The following values are all machine-learning estimates of the named functional's results, rather than calculations or measurements. Some random noise has been added.

Question: For the defect formed when a vacancy on the S sublattice captures a single Ni interstitial in zinc-blende ZnS, what is the pair stabilization energy (energy saved by combining two neutral defects into a neutral complex) in ML-predicted HSE06? Answer: 2.7 eV.
The predicted defect-pair binding energy for a pair of adjacent defects in HfSiO4 comprising a vacancy on the O sublattice and substitutional Pd on the Hf site (remark: all defects neutral), using ML-predicted HSE06, is 5.0 eV.
If ML-predicted HSE06 is used for Sb on the Zr sublattice next to the V_Zr defect in monoclinic ZrO2, the resulting neutral-pair binding energy is 4.2 eV.
For an interstitial Ni atom and Se on the O sublattice on neighbouring sites in rutile TiO2, the pair binding strength (energy by which the neutral pair lies below its separate neutral constituents) at the ML-predicted HSE06 level of theory is 0.4 eV.
Note on a defect pair in monolayer WS2 with the Be-on-W substitution next to one C atom in place of a host S atom: pair stabilization energy (energy saved by combining two neutral defects into a neutral complex) with ML-predicted HSE06 is about 1.5 eV.
In the ML-predicted HSE06 description of interstitial Ti and Ru at a site normally held by In in adjacent positions in the In0.5Ga0.5As, with In and Ga in alternate (001) planes (the real alloy is mostly random) lattice, the pair dissociation energy (energy needed to split the neutral pair into isolated neutral defects) is 1.3 eV.
Property: binding energy (separated minus paired, all defects neutral); system: interstitial Pt and the W_i defect in adjacent positions in the In0.5Ga0.5As, with In and Ga in alternate (001) planes (the real alloy is mostly random) lattice; ML-predicted HSE06 value: 1.30 eV.
Method: ML-predicted HSE06; property: binding energy (drop in energy from two distant neutral defects to one neutral pair); structure: the O monovacancy and Bi substituting for O on neighbouring sites in HfSiO4; value: 3.55 eV.
The predicted binding energy (cost of moving the two defects far apart, all species neutral) for the V_Ga defect next to the Re-on-Ga substitution in zinc-blende GaSb, using ML-predicted HSE06, is about 0.5 eV.
If ML-predicted HSE06 is used for the first-neighbour pair formed by the Sb_O substitutional defect and Se occupying one O site in SnO2, the resulting neutral-state binding energy is 0.0 eV.
ML-predicted HSE06 neutral binding energy (referenced to the two isolated neutral defects, positive if pairing is favoured) for a pair of adjacent defects in rutile SnO2 comprising one Ge atom in place of a host Sn atom and the Re-on-Sn substitution: about 0.3 eV.
For reference, the ML-predicted HSE06 pair dissociation energy (energy needed to split the neutral pair into isolated neutral defects) for the nearest-neighbour pair of one Cl atom in place of a host O atom and La at a site normally held by Sc in bixbyite Sc2O3 is 0.8 eV.
